{"compound": "AuSn on AlAs(001)", "method": "ML-r2SCAN", "interface energy [J/m²]": 0.73}
{"compound": "Er deposited on InAs(110)", "method": "ML-r2SCAN", "interface energy [J/m²]": -3.46}
{"compound": "NbPt2 deposited on InAs(001)", "method": "ML-r2SCAN", "interface energy [J/m²]": 1.06}
{"compound": "TiCu2Al deposited on GaN(10-10)", "method": "ML-r2SCAN", "interface energy [J/m²]": 0.76}
{"compound": "IrSi deposited on α-Ga2O3(11-20)", "method": "ML-r2SCAN", "interface energy [J/m²]": 0.10}
{"compound": "Ta2C deposited on GaP(110)", "method": "ML-r2SCAN", "interface energy [J/m²]": 1.09}
{"compound": "PdSn4 deposited on ZnS(001)", "method": "ML-r2SCAN", "interface energy [J/m²]": 0.71}
{"compound": "RhTe deposited on InP(001)", "method": "ML-r2SCAN", "interface energy [J/m²]": 0.38}
{"compound": "EuSi2 deposited on ZnSe(110)", "method": "ML-r2SCAN", "interface energy [J/m²]": -0.75}
{"compound": "Ni5Ga3 deposited on BeTe(001)", "method": "ML-r2SCAN", "interface energy [J/m²]": 1.20}
{"compound": "Pd3P on AlGaAs2(110)", "method": "ML-r2SCAN", "interface energy [J/m²]": 0.52}
{"compound": "Hf5Sn3 deposited on InGaAs2(110)", "method": "ML-r2SCAN", "interface energy [J/m²]": -0.03}
{"compound": "PdAs2 deposited on GaAs(001)", "method": "ML-r2SCAN", "interface energy [J/m²]": 1.02}
{"compound": "ErH2 deposited on β-Ga2O3(010)", "method": "ML-r2SCAN", "interface energy [J/m²]": -1.96}
{"compound": "ZrSi deposited on α-Ga2O3(0001)", "method": "ML-r2SCAN", "interface energy [J/m²]": -2.80}
{"compound": "Cr3Si deposited on Cd2SeTe(001)", "method": "ML-r2SCAN", "interface energy [J/m²]": 1.92}
{"compound": "AuAl2 deposited on InGaP2(110)", "method": "ML-r2SCAN", "interface energy [J/m²]": 0.79}
{"compound": "TiGa3 deposited on SiGe(001)", "method": "ML-r2SCAN", "interface energy [J/m²]": 1.08}
{"compound": "Cr3Si deposited on ZnTe(110)", "method": "ML-r2SCAN", "interface energy [J/m²]": 2.27}
{"compound": "Ti2Ga on Si(111), with segregated Sr", "method": "ML-r2SCAN", "interface energy [J/m²]": 0.30}
{"compound": "RuAl deposited on ZnTe(110)", "method": "ML-r2SCAN", "interface energy [J/m²]": 1.09}
{"compound": "NbAl3 deposited on ZnS(001)", "method": "ML-r2SCAN", "interface energy [J/m²]": 0.91}
{"compound": "TiCo on InAlAs2(001)", "method": "ML-r2SCAN", "interface energy [J/m²]": 0.68}
{"compound": "Ti2Ga3 on β-Ga2O3(-201)", "method": "ML-r2SCAN", "interface energy [J/m²]": -0.28}